Learned estimates of DFT results for known or invented materials.

P63/mmc Hf(0001) on C2/c SnNb2O6(100) by ML-r2SCAN+rVV10 (remark: this method failed a lab check) -> work of separation 2.27 J/m²
R-3m Ca2AsI(10-14) on Fm-3m Cu(110), fit 4 by ML-r2SCAN+rVV10 (remark: this method failed a lab check) -> work of separation 1.41 J/m²
YH2(111)/NbRu(111) stack, lattice match 2 by ML-r2SCAN+rVV10 (remark: this method failed a lab check) -> work of separation 2.74 J/m²
V3Sb(100)/Ba3P14(10-1) stack by ML-r2SCAN+rVV10 (remark: this method failed a lab check) -> work of separation 2.47 J/m²
I-42d CuGaSe2(101) on F-43m ZnTe(110) by ML-r2SCAN+rVV10 (remark: this method failed a lab check) -> work of separation 0.42 J/m²
Mg(10-11)/In2Si2O7(010) stack by ML-r2SCAN+rVV10 (remark: this method failed a lab check) -> work of separation 2.43 J/m²
F-43m InAs(110) on P6/mmm YGa2(10-11), fit 4 by ML-r2SCAN+rVV10 (remark: this method failed a lab check) -> work of separation 1.39 J/m²
fcc Co(100)/hexagonal Co(10-10) stack by ML-r2SCAN+rVV10 (remark: this method failed a lab check) -> work of separation 4.62 J/m²
Fm-3m Pd(111) on Pm-3m Mg3NF3(100) by ML-r2SCAN+rVV10 (remark: this method failed a lab check) -> work of separation 1.40 J/m²
P63/mmc BaNiO3(10-10) on Cmc21 K2Se3(100) by ML-r2SCAN+rVV10 (remark: this method failed a lab check) -> work of separation 0.31 J/m²
TiS2(0001)/hexagonal CdS(11-20) stack by ML-r2SCAN+rVV10 (remark: this method failed a lab check) -> work of separation 0.27 J/m²
Hf3Ge2(110)/ZnP2(001) stack by ML-r2SCAN+rVV10 (remark: this method failed a lab check) -> work of separation 2.40 J/m²
LaCuOS(101)/4H SiC(10-10) stack by ML-r2SCAN+rVV10 (remark: this method failed a lab check) -> work of separation 1.84 J/m²
TiAl3(101)/ThSiO4(110) stack by ML-r2SCAN+rVV10 (remark: this method failed a lab check) -> work of separation 1.28 J/m²
PdCu3(100)/WC(10-10) stack by ML-r2SCAN+rVV10 (remark: this method failed a lab check) -> work of separation 3.99 J/m²
Pd2Si(10-10)/Cu2CdSiS4(010) stack by ML-r2SCAN+rVV10 (remark: this method failed a lab check) -> work of separation 1.01 J/m²
RuO2(100)/TbHg(110) stack by ML-r2SCAN+rVV10 (remark: this method failed a lab check) -> work of separation 4.21 J/m²
ThNi2(10-10)/KMgF3(100) stack by ML-r2SCAN+rVV10 (remark: this method failed a lab check) -> work of separation 0.88 J/m²
Pnma Pt3Ge2(100) on Pnma Cr3C(010), fit 2 by ML-r2SCAN+rVV10 (remark: this method failed a lab check) -> work of separation 4.79 J/m²
Sb2Te(0001)/Zr5Te6(10-11) stack by ML-r2SCAN+rVV10 (remark: this method failed a lab check) -> work of separation 0.57 J/m²
KAuO2(010)/tetragonal GeO2(110) stack, lattice match 2 by ML-r2SCAN+rVV10 (remark: this method failed a lab check) -> work of separation 0.43 J/m²
SrSnO3(010)/monoclinic Ga2O3(100) stack by ML-r2SCAN+rVV10 (remark: this method failed a lab check) -> work of separation 2.19 J/m²
AlB2(0001)/ScAlN2(100) [wurtzite (11-20)] stack, lattice match 2 by ML-r2SCAN+rVV10 (remark: this method failed a lab check) -> work of separation 2.32 J/m²
Pt(100)/fcc Co(111) stack by ML-r2SCAN+rVV10 (remark: this method failed a lab check) -> work of separation 4.90 J/m²